{"compound": "orthorhombic Zn2Al11Zr9Ba3C3", "space_group": "No. 71", "method": "ML-r2SCAN", "vibrational free energy (298 K) [meV/atom]": -2}
{"compound": "orthorhombic CdNaPO4", "space_group": "No. 63", "method": "ML-r2SCAN+U", "vibrational free energy (298 K) [meV/atom]": 46}
{"compound": "monoclinic In7Al2Pr3Si4", "space_group": "No. 8", "method": "ML-r2SCAN", "vibrational free energy (298 K) [meV/atom]": -38}
{"compound": "Na2[La(OH)4]Cl", "space_group": "P4/nmm", "method": "ML-r2SCAN", "vibrational free energy (298 K) [meV/atom]": 101}